Machine-learning estimates, not calculations

1. monoclinic hafnium(IV) oxide, substitutional silicon on the oxygen site paired with substitutional barium on the hafnium site (SiO–BaHf): ML-estimated HSE (remark: shallow levels aren't counted) (2+/0) thermodynamic transition level above the valence band edge 3.26 eV